These calculated values have been blurred a little, so none is exact.

[approximate DFT-r2SCAN] The energy of segregation per defect for a (10-11) boundary between ruthenium grains with C inserted in cavity 2 and N in cavity 3 is about -0.61 eV.
For a system consisting of the Cu Σ5(210) GB with F inserted into cavity 2, the approximate DFT-r2SCAN energy of segregation per defect is -1.07 eV.
Based on approximate r²SCAN (VASP, on a learned potential's structure, cutoff ev: 450, mesh ang: 32), the energy of segregation per defect for a Σ3 twist (110) grain boundary in Cu with S in hole 1 is estimated at -0.78 eV.
If approximate HSE06 (Ansatz, on a learned potential's structure, coarse mesh) is used for a Σ9(221) grain boundary in Ir with its roomy atom taken out, the resulting energy of segregation per defect is about -1.47 eV.
In this work, the energy of segregation per defect for the Ir Σ11(113) GB with P substituted at its most open site at the approximate r²SCAN (VASP, on a learned potential's structure, mesh ang: 32, spin orbit: True) level is -1.78 eV.
For a Σ5(310) boundary in cobalt with S occupying interstice 1 and B occupying interstice 3, the approximate DFT-r2SCAN energy of segregation per defect is -2.07 eV.
The approximate r²SCAN (VASP, on a learned potential's structure, cutoff ev: 450, mesh ang: 32, semicore: True) data give the energy of segregation per defect for the Mo Σ3(111) grain boundary with N substituted at the loose site as about -2.7 eV.
For the energy of segregation per defect of a Σ = 7 (123) CSL boundary in molybdenum with S inserted at interstitial position 1 and a second S in place of the tightly packed Mo atom, approximate r²SCAN (Ansatz, relaxing) yields about -1.82 eV.
With approximate r²SCAN (Ansatz, on a learned potential's structure, coarse mesh), the energy of segregation per defect for W Σ3(112) with H_i at GB site 1 and Si_W at the roomy GB site is -0.24 eV.
We report the approximate DFT-r2SCAN energy of segregation per defect for a Σ7(123) grain boundary in W with F at interstitial site 1 as -3.91 eV.
Within approximate LDA (VASP, on a learned potential's structure, mesh ang: 32), the energy of segregation per defect for a Σ11(113) grain boundary in Rh with S for its roomy atom comes to -0.67 eV.
The entry for a Σ19(331) grain boundary in Cu, second form, with C in hole 1 records the approximate DFT-r2SCAN energy of segregation per defect as about -1.1 eV.
As for the Ir Σ11(113) grain boundary with P substituted at the tight site, the energy of segregation per defect with approximate r²SCAN (VASP, on a learned potential's structure, mesh ang: 32) comes out at about -1.70 eV.
